Predictions of a model fitted to DFT for possibly hypothetical materials (not simulated directly).

A neutral Se monovacancy in MnHgSe<sub>2</sub> (R-3m, No. 166) (under selenium-rich conditions) was studied in ML-r2SCAN+rVV10, where its formation energy without structural relaxation equals 2.19 eV.